A fitted model's guesses for known or invented materials (not first-principles results):

crystalline TaC gate electrode on a-Al2O3 | ML-r²SCAN (remark: a learned potential made the glass; this method failed a lab check) | effective gate work function φm,eff: 3.80 eV
crystalline HfZrN2 gate electrode on a-Al2O3 | ML-r²SCAN (remark: a learned potential made the glass; this method failed a lab check) | effective gate work function φm,eff: 4.75 eV
largely disordered Nb3Mn gate electrode on a-HfO2, interfacial oxygen 2 nm⁻² | ML-r²SCAN (remark: a learned potential made the glass; this method failed a lab check) | effective gate work function φm,eff: 3.85 eV
AlTa on amorphous HfSiO4 | ML-r²SCAN (remark: a learned potential made the glass; this method failed a lab check) | effective gate work function φm,eff: 4.00 eV